Machine-learning estimates, not calculations

| formula | method | work per unit area to separate the interface into two free surfaces [J m⁻²] |
|---|---|---|
| film of PtAl(110) on HfRu(110) | ML-estimated r2SCAN+rVV10 | 3.8 |
| Im-3m W(111) on I4/mcm V5Si3(110) | ML-estimated r2SCAN+rVV10 | 5.13 |
| film of TmAu(111) on Co2AlSi2(0001) | ML-estimated r2SCAN+rVV10 | 2.87 |
| film of Ni(100) on TiO(20-1) | ML-estimated r2SCAN+rVV10 | 3.59 |